| formula | space group | system | functional | formation energy E_f [eV] |
|---|---|---|---|---|
| orthorhombic AgS₃Ta | Pnma, orthorhombic | neutral Ta vacancy, at the Ta-rich extreme | ML-r2SCAN | 5.51 |
| rhombohedral Ge₂Li₁₂S₅ | R-3m, rhombohedral | neutral Li vacancy, at the Li-rich extreme | ML-r2SCAN | 1.22 |
| Tm2AlSe | Cmcm | neutral Al vacancy, Al-rich | ML-r2SCAN | 2.22 |
| rhombohedral O₂₄P₆SbTa₃ | R3, rhombohedral | neutral O vacancy, at the O-rich extreme | ML-r2SCAN | 4.19 |
| Nb3Ni | Pm-3n | neutral Nb vacancy, Nb-rich | ML-r2SCAN | 2.57 |
| cubic Cu₆₃Sn | Fm-3m, cubic | neutral Sn vacancy, at the Sn-rich extreme | ML-r2SCAN | 1.52 |
| orthorhombic B₃Ba₃N₅ | P2₁2₁2₁, orthorhombic | neutral N vacancy, at the N-rich extreme | ML-r2SCAN | 3.67 |
| monoclinic Na₂Se₃Zr | C2/m, monoclinic | neutral Se vacancy, at the Se-rich extreme | ML-r2SCAN | 4.10 |
| rhombohedral silver niobium oxide | R3c, rhombohedral | neutral O vacancy, at the O-rich extreme | ML-r2SCAN | 4.39 |
| hexagonal SnTi₃Y₁₀ | P-6m2, hexagonal | neutral Y vacancy, at the Y-rich extreme | ML-r2SCAN | 1.50 |
| tetragonal Cu₆O₈Ti | I422, tetragonal | neutral O vacancy, at the O-rich extreme | ML-r2SCAN | 2.01 |
| orthorhombic Ba₃Cd₃Pd | Imm2, orthorhombic | neutral Cd vacancy, at the Cd-rich extreme | ML-r2SCAN | 0.70 |
| Li2SrSiO4 | Pnma | neutral O vacancy, O-rich | ML-r2SCAN | 6.31 |
| tetragonal AsKMg | P4/nmm, tetragonal | neutral Mg vacancy, at the Mg-rich extreme | ML-r2SCAN | 3.63 |
| HBrO3 | P212121 | neutral H vacancy, H-rich | ML-r²SCAN+rVV10 | 2.73 |
| tetragonal iron(III) vanadate | I4₁md, tetragonal | neutral O vacancy, at the O-rich extreme | ML-r2SCAN | 2.26 |